Estimates for ideal, clean interfaces

1. Pm-3m BaSnO3(100) on I4/mmm CaO2(001): ML-r2SCAN+rVV10 ideal work of separation 0.95 J/m²
2. Pmmn Cu3Ge(100) on Pnma NiGe(001): ML-r2SCAN+rVV10 ideal work of separation 2.3 J/m²
3. Mg2Si(110)/ferroelectric orthorhombic HfO2(110): ML-r2SCAN+rVV10 ideal work of separation 1.45 J/m²
4. BaCu2O2(100)/Ba3MgNb2O9(0001): ML-r2SCAN+rVV10 ideal work of separation 1.57 J/m²